monoclinic Ga4GeO8 (20-1)/cubic SiC2N4 (111) / ML-r²SCAN+rVV10 with HSE06 band edges / valence offset (film less substrate) -1.9 eV
junction between β-Al0.25In0.25Ga1.5O3 and β-Ga1.75In0.25O3, strained to β-Al0.25Ga1.75O3 (010) / an ML model of a dielectric-dependent hybrid with spin–orbit coupling (remark: this method failed a lab check) / hole barrier from the first layer into the second 0.0 eV
N6 Sc1 Y5 (C2/m), Zn_Sc defect, at the chemical potential limit most favorable to the defect / ML-r²SCAN with HSE06 band edges (remark: further charges may be stable) / formation energy with Fermi level in mid gap 2.2 eV
Hg1 K2 O8 Sn1 Te2 (P-1) / ML-GW (G0W0@HSE06) / estimated band gap 4.9 eV
Nd1 Rh1 Se1 (P6_3/mmc) / ML-r2SCAN meta-GGA (remark: 4f levels left out) / estimated band gap 0.0 eV
Ca1 Ir9 La2 (R-3m) / ML-r2SCAN meta-GGA / formation energy -0.5 eV/atom
Ge1 In2 Ti1 (Cmcm) / ML-r2SCAN meta-GGA / plasma frequency 3.4 eV
As1 Bi2 F21 Sr3 (I-4) / ML-r2SCAN meta-GGA (remark: without LO-TO splitting) / highest zone-center phonon frequency 633 cm-1
amorphous Bi58Ga20Si22 / ML-r²SCAN+rVV10 (remark: a learned potential made the glass) / density 6.9 g/cm³
Ag1 Al2 Cr3 Se8 (R3m) / ML-r²SCAN and PBEsol+U / static dielectric constant 14
Mo2 Pd1 (P-3m1) / ML-r²SCAN, from the Fermi surface / mean plasma frequency 6.2 eV
Ga2 In2 O11 V2 (P-42m), O_i defect / ML-r²SCAN with HSE06 band edges (remark: further charges may be stable) / transition level above valence band (+1/0) 1.4 eV